Crystal & Space group & System & Functional & Remark & Result \\
\hline
Nb₃Co₂Mo₂ & R3̄m, No. 166 & - & ML-r2SCAN meta-GGA & - & plasma energy ħω_p 3.2 eV \\
amorphous (Al₂O₃)₀.₄₂₃(Ta₂O₅)₀.₂₀₃(SiO₂)₀.₃₇₄ & - & - & ML-r2SCAN meta-GGA & a learned potential made the glass & dielectric constant κ (static) 9 \\
RbAgRe2O8 & P2/m & - & ML-optB86b-vdW & - & estimated bandgap 2.4 eV \\
CuCd₄O₅ & I4/m, No. 87 & (3 1 0)-oriented surface & ML-r2SCAN meta-GGA & - & ionisation energy 4.6 eV \\
a-Al0.54Y0.35Ti0.11O1.55 & - & - & an ML model of a learned potential & - & density ρ 4.0 g/cc \\
Ba₂Hf₂Si₃O₁₂ & Fmm2, No. 42 & - & ML-HSE06 hybrid DFT & - & formation energy -3.3 eV per atom \\
Na₃Cr₂NpSe₆ & C2/m, No. 12 & (1 1 2̄)-oriented surface & ML-r2SCAN meta-GGA & - & γ_surf 0.4 J m⁻² \\
defect chalcopyrite zinc indium selenide & - & (1 0 1)-oriented surface & ML-r²SCAN+rVV10 & - & γ_surf 0.6 J m⁻² \\
Ag₄Au₄Sn & I4/mmm, No. 139 & - & ML-r²SCAN+rVV10 & - & shear modulus of elasticity 24 GPa \\
amorphous Si₀.₅₁Ti₀.₃₉Y₀.₁O₁.₅₁₇N₀.₂₈₉ & - & - & ML-r2SCAN meta-GGA & a learned potential made the glass & formation energy -2.7 eV per atom \\
Fm-3m Cu(111) on P-4m2 Ga2AsP(112) [zincblende (110)] & - & - & ML-r²SCAN+rVV10 with HSE06 band edges & this method failed a lab check & n-type Schottky barrier 1.0 eV \\
TaAl₃ on top of SiGe(110) & - & - & ML-r2SCAN meta-GGA & - & energy per unit interface area 1.2 J m⁻² \\